Estimates, from a fitted model

ML-estimated volume per atom [Å³]:
Nb<sub>2</sub>As<sub>2</sub>PbO<sub>9</sub>: 13.98
RbNd<sub>2</sub>Ag<sub>3</sub>S<sub>5</sub>: 23.9
Na<sub>15</sub>Gd<sub>2</sub>Mo<sub>3</sub>Se<sub>12</sub>Br<sub>15</sub>: 28.5
LiGa<sub>2</sub>Os: 13.86
KTmO2 [R-3m]: 15.55
C<sub>18</sub>H<sub>4</sub>Ba<sub>12</sub>Al: 20.3
Na<sub>3</sub>Nd<sub>14</sub>O<sub>36</sub>Ta<sub>6</sub>: 13.87
Tb<sub>21</sub>Fe<sub>8</sub>Bi<sub>7</sub>C<sub>12</sub>: 20.2
Er2CuSiB4O12: 10.09
LaRh3Ru: 16.98
BeH<sub>4</sub>N<sub>2</sub>: 8.26
Fe6Ni6Bi2PdO19: 10.74
Be<sub>3</sub>As<sub>4</sub>H<sub>20</sub>C<sub>4</sub>N<sub>2</sub>O<sub>12</sub>: 10.05
TiFe<sub>2</sub>Sn<sub>0.97</sub>In<sub>0.03</sub>: 13.97
Mg<sub>0.2</sub>PdV<sub>0.8</sub>: 14.50
TiPN<sub>3</sub>: 9.86
B<sub>2</sub>Sn: 12.39
PPd: 15.45
Rb<sub>4</sub>SiS<sub>4</sub>: 31.2
KGe<sub>2</sub> [Fd-3m]: 26.9
Li<sub>2</sub>Dy<sub>3</sub>SbO<sub>8</sub>: 12.23
SmNiPb [Pnma]: 21.8
In2Te2S: 32.1
CaNi<sub>5</sub> [P6/mmm]: 13.73